Estimates for ideal, clean interfaces

Ti(0001) (P6$_{3}$/mmc) deposited on TaMoN(001) (P4/nmm) by ML-estimated r2SCAN+rVV10 -> ideal work of separation (W$_{sep}$) 3.37 J/m2
NbGa$_{3}$(001) (I4/mmm) deposited on Si$_{3}$N$_{4}$(10$\bar{1}$0) (P6$_{3}$/m) by ML-estimated r2SCAN+rVV10 (remark: this method failed a lab check: work of separation) -> ideal work of separation (W$_{sep}$) 2.18 J/m2
thallium hexachloroplatinate (110) on top of antimony trisulfide (100) by ML-estimated r2SCAN+rVV10 -> ideal work of separation (W$_{sep}$) 0.2 J/m2
LaZn$_{5}$(10$\bar{1}$0) (P6/mmm) deposited on SrZrO$_{3}$(100) (Pm$\bar{3}$m) by ML-estimated r2SCAN+rVV10 (remark: this method failed a lab check: work of separation) -> ideal work of separation (W$_{sep}$) 1.75 J/m2